Ta2Co3Zn (R-3m); ML-DFT-r2SCAN; worst-axis resistivity scaling figure of merit ρ0 × λ: 14 ×10⁻¹⁶ Ω m²
LaInRhSi2 (I-4m2); ML-DFT-r2SCAN; worst-axis resistivity scaling figure of merit ρ0 × λ: 26 ×10⁻¹⁶ Ω m²
Na3Ca8Al3Ga3N3 (R3m); ML-DFT-r2SCAN; worst-axis resistivity scaling figure of merit ρ0 × λ: 224 ×10⁻¹⁶ Ω m²
VPd2Pt9 (P4/mmm); ML-DFT-r2SCAN; worst-axis resistivity scaling figure of merit ρ0 × λ: 13 ×10⁻¹⁶ Ω m²
Ni15RhZn4 (P4/mmm); ML-DFT-r2SCAN; worst-axis resistivity scaling figure of merit ρ0 × λ: 17 ×10⁻¹⁶ Ω m²
Ca2Au2Si (C2/c); ML-DFT-r2SCAN; worst-axis resistivity scaling figure of merit ρ0 × λ: 48 ×10⁻¹⁶ Ω m²
VCo2Si2Ni2GeIr6 (P1); ML-DFT-r2SCAN; worst-axis resistivity scaling figure of merit ρ0 × λ: 34 ×10⁻¹⁶ Ω m²
Ir3GaN (P63/mmc); ML-DFT-r2SCAN; worst-axis resistivity scaling figure of merit ρ0 × λ: 16 ×10⁻¹⁶ Ω m²